To the reader: each result here is what a machine-learned model estimates the named functional would give, not a calculation or measurement. Some random noise has been added.

Modelling WC-ended ζ-Fe2N-type W2C(110) coated with TiN(001), with an amount of O equivalent to 0.17 ML at the boundary (remark: this method has passed no lab check, and failed one on pairs that react) with ML-r2SCAN+rVV10, one finds that the relaxed work of adhesion is 1.9 J/m2.
Method: ML-r2SCAN; property: work of adhesion (energy per area to part the interface into relaxed surfaces, leaving the impurity where the energy is lower); structure: Sb(0001) on Re-ended rhenium diboride-type ReB2(0001) with 6.0 atoms/nm² of B where the two meet (remark: not checked against measurements); value: 1.75 J/m2.
When Ta(110) on orthorhombic perovskite-type YAlO3(100) with Cl impurities at 2.6e14 cm⁻² trapped beneath the film (remark: this method failed a lab check: a work of adhesion's change between two substrates) is treated with ML-r2SCAN+rVV10, the work of adhesion (energy per area to part the interface into relaxed surfaces, leaving the impurity where the energy is lower) is 1.2 J/m2.
When the Bi(0001)-on-Ti-ended Ti2AlN(0001) (211 MAX structure) interface carrying an amount of Mg equivalent to 1.14 ML (remark: this method has passed no lab check, and failed one on pairs that react) is treated with ML-r2SCAN+rVV10, the relaxed interfacial work of separation is 1.8 J/m².
ML-r2SCAN+rVV10 | Cr(110)/SiO2(101) (α-cristobalite structure) with an amount of H equivalent to 0.55 ML between film and substrate (remark: this method failed a lab check: a work of adhesion's change between two substrates) | relaxed work of separation | about 0.36 J/m²
Next is Ag(001) bonded to WSi2(001) (molybdenum disilicide structure) with Zr at an areal density of 8.7 nm^-2 in between (remark: not checked against measurements), where ML-r2SCAN puts the relaxed adhesion energy (work per area to split the interface, minimized over which surface keeps the impurity) at 2.64 J/m2.
The relaxed work of separation obtained with ML-r2SCAN for A-type sesquioxide-type La2O3(0001) coated with Au(111), with H at 0.69 monolayer coverage at the boundary (remark: not checked against measurements) is about 0.28 J/m².
Modelling a film of Sn(100) on β-YF3-type YF3(001) with N at an areal density of 6.9 nm^-2 at the interface (remark: not checked against measurements) with ML-r2SCAN, one finds that the work of separation after relaxation is 0.0 J/m².
For Cu(111) deposited over S at 11.5 atoms per nm² on B2O3(01-11) (trigonal boria structure) (remark: not checked against measurements), the work of separation (relaxed, with the impurity staying on whichever surface gives the lower energy) expected from ML-r2SCAN is about 0.1 J/m2.
For the interfacial work of separation of Co(0001) bonded to Ti-ended Mn5Si3-type Ti5Si3(0001) with S at a coverage of 0.44 ML in between (remark: this method has passed no lab check, and failed one on pairs that react), ML-r2SCAN+rVV10 yields about 2.0 J/m2.
At the ML-r2SCAN level, the relaxed separation work (lower of the values for leaving the impurity on the film or on the substrate) for Mo(110) in contact with rock salt-type ZrN(110) across an interface containing an amount of F equivalent to 0.83 ML (remark: not checked against measurements) is about 0.27 J/m².
The ML-r2SCAN+rVV10 prediction for the work of separation (relaxed separated slabs minus the joined interface, per unit area, with the impurity on its preferred side) of the Ni(111)-on-corundum-type Ga2O3(0001) interface carrying Si at 12.4 atoms per nm² (remark: this method failed a lab check: a work of adhesion's change between two substrates) is about 1.4 J/m².
